Surrogate-model predictions

With ML-HSE06, we obtain for a complex of zinc on the aluminum site and a nitrogen atom at an interstitial site in 2H-AlN a binding energy in the neutral charge state of 2.41 eV.

With ML-estimated HSE06, we obtain for Mn on Hf's site next to interstitial N in HfO2 (space group Pca21) a defect-pair binding energy for Mn_Hf(-1) + N_i(0) → Mn_Hf–N_i(-1) of 0.81 eV.